A fitted model's guesses for materials that may not exist (not first-principles results).

crystal; symmetry; case; theory; Λ_median of heat-carrying phonons [nm]
AgCdAlS₃; Cm, monoclinic; at 300 kelvin; ML-DFT-r2SCAN; 27.7
Li₅Y₂Lu₃O₁₀; R3, rhombohedral; at 300 kelvin; ML-DFT-r2SCAN; 39
CsRbGd₂Cd₂Te₃Se₃; P2/c, monoclinic; at 300 kelvin; ML-r2SCAN+rVV10; 16.0
ZnBOF₃; P2₁/c, monoclinic; at 300 kelvin; ML-DFT-r2SCAN; 5.6
ordered ZnTe₀.₈Se₀.₂; P3m1, trigonal; at 300 kelvin; ML-r2SCAN+rVV10; 130
K₃Ni₄I₃O₁₉; Pmmm, orthorhombic; at 300 kelvin; ML-DFT-r2SCAN; 13.8
EuAl12H12; P31c; at 300 K; ML-DFT-r2SCAN; 36.2
Sr4AlRuO8; Cmmm; at 300 K; ML-DFT-r2SCAN; 47
CrGeNbO₆; P4₂nm, tetragonal; at 300 kelvin; ML-r2SCAN+U; 49
Ga₂S₃; I4₁md, tetragonal; at 300 kelvin; ML-r2SCAN+rVV10; 94
Ga₂GeO₄; Ama2, orthorhombic; at 300 kelvin; ML-DFT-r2SCAN; 38
Rb₂VAs₂; Ibam, orthorhombic; at 300 kelvin; ML-r2SCAN+rVV10; 11.9
PbBiO₂Br; P6₃/m, hexagonal; at 300 kelvin; ML-DFT-r2SCAN; 13.7
AgCo₂F₆; P1̄, triclinic; at 300 kelvin; ML-r2SCAN+U; 10.8
NaScSiO₄; Pnma, orthorhombic; at 300 kelvin; ML-DFT-r2SCAN; 28.0
Sr₂Fe₂OsRuPb₂O₁₂; P4̄2m, tetragonal; at 300 kelvin; ML-r2SCAN+U; 7.0
Ca₅As₄P₄; C2/m, monoclinic; at 300 kelvin; ML-DFT-r2SCAN; 23.6
NaWO(P2O7); P21/c; at 300 K; ML-r2SCAN+U; 6.5
BiGaSeS₂; P2₁/m, monoclinic; at 300 kelvin; ML-r2SCAN+rVV10; 22.3
KLiTlF₅; C2/c, monoclinic; at 300 kelvin; ML-DFT-r2SCAN; 5.8
Cs3Rh11S18; C2/m; at 300 K; ML-DFT-r2SCAN; 25.4
Bi₆MgTe₁₀; Pm3̄m, cubic; at 300 kelvin; ML-r2SCAN+rVV10; 16.7
LiNbO₃; R3c, rhombohedral; at 300 kelvin; ML-DFT-r2SCAN; 14.3
La6MgSn2S14; P3; at 300 K; ML-DFT-r2SCAN; 46
ScFeSb₃AsS₉; Pnnm, orthorhombic; at 300 kelvin; ML-DFT-r2SCAN; 17.4
Y₂CoMnO₆; P2₁/c, monoclinic; at 300 kelvin; ML-r2SCAN+U; 46
Li3BSe3; Pnma; at 300 K; ML-DFT-r2SCAN; 28.6
C₂₂H₁₂S₂; P1, triclinic; at 300 kelvin; ML-r2SCAN+rVV10; 16.8
Sr4TiO6; R-3c; at 300 K; ML-DFT-r2SCAN; 18.3
Sr3CoRhS6; C2/c; at 300 K; ML-r2SCAN+U; 16.9
ScGa3N4; C2; at 300 K; ML-DFT-r2SCAN; 192
GaNbO4; C2/m; at 300 K; ML-DFT-r2SCAN; 47